{"compound": "SrPd₁₂", "space_group": "I4/mmm", "method": "ML-r²SCAN", "ħω_p [eV]": 3.5}
{"compound": "β-Al0.5In0.25Ga1.25O3/β-Al0.75Ga1.25O3 on β-Al1.25Ga0.75O3(−201)", "method": "an ML model of a dielectric-dependent hybrid + spin-orbit coupling", "remark": "this method failed a lab check", "conduction band offset ΔE_c (positive if lower in β-Al₀.₅In₀.₂₅Ga₁.₂₅O₃) [eV]": 0.4}
{"compound": "Ca15Ge2SbIr2Os4", "space_group": "I4/mcm", "method": "ML-r²SCAN", "formation enthalpy [eV/atom]": -0.4}
{"compound": "tetragonal TiAl(110) on orthorhombic LaGaO₃(100)", "method": "ML-r2SCAN+rVV10", "remark": "this method failed a lab check", "work of separation (WoS) [J/m^2]": 2.2}
{"compound": "ScIn₄N₅", "space_group": "R3m", "system": "(202̄5)-oriented surface", "method": "ML-r²SCAN", "VBM depth below vacuum [eV]": 4.9}
{"compound": "Cu₃LaSe₄", "space_group": "I4/mmm", "system": "(100)-oriented surface", "method": "ML-r²SCAN", "surface energy [J/m^2]": 0.4}
{"compound": "Ga₀.₅In₀.₅As–Zn₀.₈₁₂₅Cd₀.₁₈₇₅S₀.₀₆₂₅Se₀.₉₃₇₅ heterointerface grown on In₀.₀₆₂₅Ga₀.₉₃₇₅As(001)", "method": "ML-HSE06 + spin-orbit coupling", "remark": "this method failed a lab check", "conduction band offset ΔE_c (positive if lower in In₀.₅Ga₀.₅As) [eV]": 0.3}
{"compound": "CsZnBP₂O₈", "space_group": "P1̄", "system": "(110)-oriented surface", "method": "ML-r2SCAN+U", "surface energy [J/m^2]": 0.4}
{"compound": "silver aluminum diselenide", "space_group": "Pna2₁", "system": "(010)-oriented surface, from the bulk band edges", "method": "ML-HSE06", "VBM depth below vacuum [eV]": 6.5}
{"compound": "BaNi2SiGa", "space_group": "P21/m", "system": "(001) surface", "method": "ML-r2SCAN+rVV10", "work function φ [eV]": 1.7}
{"compound": "trigonal BiPO₄(101̄0) on top of orthorhombic LiC(011)", "method": "ML-r2SCAN+rVV10 with HSE06 band edges", "valence band offset ΔE_v (positive if lower in LiC) [eV]": -1.2}
{"compound": "Pr₄YNb₂Te₁₂", "space_group": "C2/m", "method": "ML-r2SCAN+rVV10", "K_0 [GPa]": 37}
{"compound": "Zn(0001)–polar orthorhombic hafnia-type HfO₂(110) interface", "method": "ML-r2SCAN+rVV10", "remark": "this method failed a lab check", "interfacial cleavage energy [J/m^2]": 1.0}
{"compound": "La₄Pd₂N", "space_group": "C2/m", "system": "(311̄)-oriented surface", "method": "an ML model of the study of adsorption in HSE06+D4 (starting from r2SCAN's structures)", "CO adsorption energy (HSE06+D4) [eV]": -2.3}
{"compound": "BiIn₂Pt₃", "space_group": "Immm", "system": "(105)-oriented surface", "method": "ML-r2SCAN+rVV10", "surface energy [J/m^2]": 1.1}
{"compound": "germanium oxide", "space_group": "Pbcn", "system": "(010)-oriented surface, from the bulk band edges", "method": "ML-r²SCAN", "VBM depth below vacuum [eV]": 8.3}